ML estimates for possibly hypothetical materials (not calculations)

ML-r2SCAN+U predicts that Ta2Mn3VSi6O18 (space group R3) (at 300 K) has a median lifetime (heat carriers) of 12.5 ps.
ML-r2SCAN+rVV10 predicts that ordered Mg0.5Cd0.5Se (space group No. 33) (T = 300 K) has a median lifetime (heat carriers) of 61 ps.
ML-DFT-r2SCAN predicts that CaInGaO4 (space group Pnma) (at 300 K) has a median lifetime (heat carriers) of 20.8 ps.
ML-DFT-r2SCAN predicts that CuZn2YS4 (space group Pmn21) (at 300 K) has a median lifetime (heat carriers) of 25.7 ps.